# Surrogate-model predictions for materials that may not exist (not first-principles results)

| crystal | space group | method | predicted band gap Eg [eV] |
|---|---|---|---|
| Pb6RhSe2Br3 | C2/m | ML-hybrid DFT (HSE06) | 0.37 |
| tetragonal BaLaZr2SbO5 | P4/nmm | ML-DD-r²SCANH with spin-orbit coupling | 1.23 |
| tetragonal CsLa2ZnTe4I | I4/mcm | ML-hybrid DFT (HSE06) | 1.64 |
| orthorhombic Ba3Co5O15 | Cmce | ML-hybrid DFT (HSE06) | 1.37 |